These calculated values have been blurred a little, so none is exact

When a complex of a single Nb atom replacing W and a vacant W site at nearest-neighbour separation in bulk 2H-WS2 is calculated with approximate HSE06 (remark: Nb_W–v_W(-3) may not be converged; v_W(-3) may not be converged), the binding energy for E_F pinned at the conduction band's bottom is -0.63 eV.